Values estimated by a neural network for known or invented materials (not simulated directly).

When SiAlSb4 (space group I41md) is calculated with ML-r²SCAN, the heat of formation is 0.08 eV per atom. When an amorphous SiO2/HfO2 stack with an oxide layer whose cations are 50% calcium and 50% holmium is calculated with ML-r²SCAN (remark: a learned potential made the glass; this method failed a lab check; the HfO2 is largely crystalline), the ΔVt is -0.639 V. When Ti5TaPd8 (space group P4/mmm) is calculated with ML-r²SCAN, the shear modulus is 51 GPa. We ran ML-r²SCAN with HSE06's shift on a-AsPTeSe (atomic ratio As:P:Te:Se = 8:7:15:70) (remark: a learned potential made the glass; this method failed a lab check) and found that its estimated Tauc band gap is 1.15 eV. When BaSnNbN3(100) surface (space group Pna21) is calculated with ML-r²SCAN, the ionisation energy is 3.64 eV. When β-AlGaO3/β-Al0.75In0.25GaO3 on β-Al1.25Ga0.75O3(010) is calculated with an ML model of a dielectric-dependent hybrid + spin-orbit coupling (remark: this method failed a lab check), the Ev(β-AlGaO3) - Ev(β-Al0.75In0.25GaO3) is -0.07 eV. When InScCr2O6 (space group R3) is calculated with ML-r²SCAN+U (remark: without LO-TO splitting), the ω_max(Γ) is 660 cm⁻¹. When Ge4AuS2I5 (space group Pban) is calculated with ML-rev-vdW-DF2, the heat of formation is -0.18 eV per atom.